A fitted model's guesses for real and hypothetical materials (not calculations)

| Compound | Space group | Method | Remark | Result |
|---|---|---|---|---|
| InGaAs2(001) with a VIr overlayer | - | ML-r2SCAN | - | interface energy E_int 1.19 J/m^2 |
| K2SrGd2C4O13 | P-1 | ML-r2SCAN | - | hole effective mass m_p* 7.8 m_e |
| Zr6Sr2O | R-3m | ML-PBEsol | - | predicted E_g 0.00 eV |
| amorphous Ti37Nb30Co22Hf11 oxide | - | ML-r²SCAN+rVV10 | a learned potential made the glass | elastic modulus (E) 103 GPa |